Surrogate-model predictions

A single Ca atom replacing Si in the first coordination shell of an extra C atom between lattice sites in Si2N2O (space group Cmc21) was studied in ML-estimated HSE06, where its charge-conserving binding energy for Ca_Si(-1) + C_i(+1) → Ca_Si–C_i(0) equals 2.87 eV. The nearest-neighbour pair of the Li-on-Al substitution and the Ga-on-La substitution in rhombohedral LaAlO3 was studied in ML-estimated HSE06, where its binding energy of the complex formed via Ga_La(0) + Li_Al(0) → Ga_La–Li_Al(0) equals 0.84 eV. Within estimated HSE06, Ge on C's site next to La on C's site in 4H-SiC is found to have a complex binding energy, Ge_C(0) + La_C(+3) → Ge_C–La_C(+3) of 0.54 eV. Within ML-estimated HSE06, a vacant Al site beside a vacant Al site in α-Al2O3 (space group R-3c) is found to have a fixed-charge binding energy for v_Al(0) + v_Al(0) → v_Al–v_Al(0) of 1.46 eV. Within surrogate HSE06, the Cd_La-Ge_La pair in hexagonal La2O3 is found to have a complex binding energy, Cd_La(-3) + Ge_La(-3) → Cd_La–Ge_La(-6) of -0.54 eV. C substituting for Sb paired with substitutional C on the Sb site at nearest-neighbour distance in zinc-blende GaSb was studied in ML-estimated HSE06, where its binding energy of the -2 complex equals -0.55 eV. Within ML-HSE06, one Se atom in place of a host As atom in the first coordination shell of the N_As substitutional defect in zinc-blende AlAs is found to have a E_B (neutral) of 0.04 eV. Within ML-estimated HSE06, the nearest-neighbour pair of the Fe-on-B substitution and C on the B sublattice in h-BN (space group P63/mmc) is found to have an energy gain upon C_B(+1) + Fe_B(0) → C_B–Fe_B(+1) of 0.44 eV. Within ML-HSE06, a Se atom occupying a S site paired with a Na_i interstitial in bulk 2H-WS2 is found to have a Fermi-level-dependent binding energy at mid-gap of -0.08 eV. An extra Cu atom between lattice sites in the first coordination shell of Ta occupying one Zn site in wurtzite ZnO was studied in estimated HSE06, where its pair binding energy for a Fermi level at the valence band's top equals -2.19 eV. Within ML-predicted HSE06, a vacant Hf site with the Al-on-Hf substitution as its nearest neighbour in polar orthorhombic HfO2 is found to have an energy gain upon Al_Hf(0) + v_Hf(0) → Al_Hf–v_Hf(0) of 1.16 eV. The O_S-N_i pair in 2H-MoS2 was studied in estimated HSE06, where its binding energy for E_F pinned at the valence band's top equals 0.61 eV.